Please note that all values here are machine-learned estimates of the indicated method's results, not actual calculations or measurements. Some random noise has been added.

For a substitutional Al atom at the boundary between SiGe (110) and a film of PdTe2 (remark: an idealized interface), the segregation energy per atom (most stable interface position minus a position inside the semiconductor) at the surrogate r2SCAN level of theory is -0.67 eV.
As for a defect pair of a Nb interstitial and a substitutional Cl impurity at the N site in h-boron nitride, the Eb (neutral defects, positive means attraction) with surrogate HSE06 comes out at about 2.5 eV.
For Si_As-Auᵢ in CuAu-type InGaAs₂ (ordered arrangement of the alloy atoms), the E_b (neutral defects, positive if bound) expected from surrogate HSE06 is about 0.8 eV.
The entry for the antimony-hydrogen pair (Sb_Si–Hᵢ) in zinc-blende SiGe (F4̄3m, modeled as an ordered alloy) records the surrogate HSE06 E_bind for neutral pair from neutral constituents (energy released on pairing) as about 0.62 eV.
With surrogate r2SCAN, the dopant segregation energy (best interface site relative to the semiconductor interior, negative if the interface is preferred) for O at an interstitial site at the interface of Ge (100) with an overlayer of La2O3 (remark: an idealized interface; a learned potential made the glass) is about -1.1 eV.
Estimated segregation energy (energy change on moving the dopant from inside the semiconductor to its most stable interface site) for the ZrVSi (relaxed from COD 9008332)/SiGe (110) heterointerface hosting a single Zr interstitial (remark: an idealized interface) (surrogate r2SCAN): -4.11 eV.
The entry for the complex formed by C replacing O and Pd replacing Zr in zircon (ZrSiO4) records the surrogate HSE06 binding energy (positive if they attract) (between neutral defects) as 2.9 eV.
The relaxed work of separation (impurity left on the energetically preferred surface) obtained with surrogate r2SCAN for a layer of Ca (001) on a substrate of Ga2O3 (100) (β-gallia structure) with Cl at 2.3 atoms per nm² sandwiched between them (remark: not checked against measurements) is about 1.3 J/m².
Entry for interstitial Co next to interstitial Mn in cubic BAs (F-43m): surrogate HSE06 complex binding energy for neutral defects (energy cost of separating the pair) = about 1.32 eV.
Our surrogate HSE06 estimate of the cluster binding energy (isolated neutral vacancy and dopants minus the neutral cluster) for the dopant-decorated vacancy In2AsV in Si is 5.5 eV.
Using surrogate r2SCAN, we find that the relaxed interfacial work of separation for Sb (0001) on Si-ended CoSi (111) (FeSi structure) with 0.44 ML of C where the two meet (remark: not checked against measurements) is about 0.9 J/m².
Here the work of adhesion (energy per area to part the interface into relaxed surfaces, leaving the impurity where the energy is lower) for SnO2 (101) (rutile structure) coated with Ag (001), with C at an areal density of 12.9 nm^-2 at the boundary (remark: not checked against measurements) is given by surrogate r2SCAN as about 0.3 J/m².
Evaluating the interfacial segregation energy (energy at the preferred interface site, taking the semiconductor interior as zero) for C on a host lattice site at the interface between Tm (hcp) and SiGe (100) (remark: an idealized interface) with surrogate r2SCAN gives -0.65 eV.
The table lists the surrogate HSE06 binding energy (positive if they attract) (between neutral defects) for Ge on In's site next to interstitial Fe in bixbyite In2O3 (Ia-3) as about 0.3 eV.
Surrogate HSE06 binding energy for one O atom adsorbed on the sheet and P substituting for Se side by side in ML WSe2 (remark: all defects neutral): about 2.09 eV.
Checked the surrogate r2SCAN best-site segregation energy for the Yb (fcc)/Si (111) heterointerface hosting a single Cr interstitial (remark: an idealized interface) and got -0.62 eV.
Here the interfacial segregation energy for one O atom in an interstitial position where Pt meets Ge (100) (remark: an idealized interface) is given by surrogate r2SCAN as -0.8 eV.
The surrogate HSE06 number for the E_bind for neutral pair from neutral constituents (energy released on pairing) of a defect pair of interstitial Cl and interstitial vanadium in Si is 0.4 eV.
